A fitted model's guesses for real and hypothetical materials (not simulated directly)

Task: estimate the ML-r2SCAN+rVV10 with HSE06 band edges result for La at the Cd position in Cd4Te3Se (P-43m) (remark: further charges may be stable).
Answer: (−/0) charge transition level above the VBM 1.73 eV

Q: What does ML-r2SCAN+rVV10 with HSE06 band edges give for monolayer InSe on Ca2N (remark: this method failed a lab check)?
A: The electron barrier height is 0.37 eV.

Q: What does ML-r2SCAN+rVV10 give for P-31m InSiTe3(0001) on F-43m CuI(110) (remark: this method failed a lab check)?
A: The separation work is 0.18 J/m2.

Q: What does ML-r2SCAN+rVV10 give for nickel(001) in contact with niobium monoboride (111) (remark: this method failed a lab check)?
A: The ideal work of separation (W_sep) is 4.80 J/m2.

Task: estimate the ML-r2SCAN+U, with HSE06's ε∞ result for PuMn(CO3)2 (R-3).
Answer: total (electronic + ionic) dielectric constant 11.5

Task: estimate the ML-r2SCAN, quasi-harmonic to first order result for TaNb3B5O17 (C2/m).
Answer: αV/3 at 300 K (r2SCAN) 3.4 ppm/K

Q: What does ML-r2SCAN give for the (1 0 0) face of Ca5In2As (I4/mcm)?
A: The electron work function is 2.96 eV.

Task: estimate the ML-r2SCAN result for Ca4Zn6CuNi3 (R-3m).
Answer: formation energy -0.23 eV/atom

Task: estimate the ML-r2SCAN result for non-crystalline La0.4Zr0.37Hf0.23O0.755N0.697 (remark: a learned potential made the glass).
Answer: total dielectric constant (electronic + ionic) 26.5

Q: What does ML-r2SCAN give for the (0001) face of AuIr3B4 (P63/m)?
A: The electron work function is 5.02 eV.

Q: What does ML-r2SCAN give for Sc6Fe16Ga7Sb (I4/mmm)?
A: The shear modulus G is 50 GPa.

Q: What does ML-r2SCAN give for Be2SnSiP4 (I-4) (300 K)?
A: The kL (no isotope scattering) is 48 W/mK.

Q: What does ML-r2SCAN with HSE06's shift give for non-crystalline Ge8Se34Te58 (remark: a learned potential made the glass; this method failed a lab check)?
A: The estimated Tauc band gap is 0.71 eV.

Q: What does ML-r2SCAN with HSE06 band edges give for AuIn2 on 4H-SiC(000-1) (remark: this method failed a lab check)?
A: The electron barrier height is 2.32 eV.

Q: What does ML-r2SCAN give for a crystalline Mo3YN4 gate on a-HfO2 (remark: a learned potential made the glass)?
A: The work of adhesion Wad for rigid separation is 2.38 J/m2.

Q: What does ML-r2SCAN give for the (0 1 0) face of La3Tl3Sb2P4Se18 (P21/c)?
A: The surface energy per unit area is 0.21 J/m2.

Q: What does ML-r2SCAN+rVV10 give for Fm-3m SrF2(111) on P63/mmc MoSe2(0001) (remark: this method failed a lab check)?
A: The separation work is 0.26 J/m2.

Q: What does ML-r2SCAN+rVV10 give for Ni16TiSi15O48 (P1)?
A: The estimated band-gap energy is 2.28 eV.

Q: What does ML-r2SCAN with HSE06 band edges give for Mg at the Al position in ScAl7N8 (Cm) (growth conditions giving the lowest defect formation energy) (remark: further charges may be stable)?
A: The formation energy (EF = Eg/2) is 0.29 eV.

Q: What does ML-r2SCAN give for YB3O6 (P-1) (temperature: 300)?
A: The isotopically pure average lattice thermal conductivity at 300 K (r2SCAN, BTE) is 5.1 W/mK.

Q: What does ML-r2SCAN+rVV10 give for MgPSe3(0001)/arsenic telluride (001) (remark: this method failed a lab check)?
A: The separation work is 0.24 J/m2.

Task: estimate the ML-r2SCAN+U result for Ba7Yb4Ru2O21 (P-3m1).
Answer: estimated band-gap energy 0.21 eV

Task: estimate the ML-r2SCAN result for HfRh3 on InGaP2(110).
Answer: interface energy E_int -0.13 J/m2

Q: What does ML-r2SCAN give for a Tl3Rh gate on a-Al2O3 (remark: a learned potential made the glass)?
A: The work of adhesion Wad for rigid separation is 0.29 J/m2.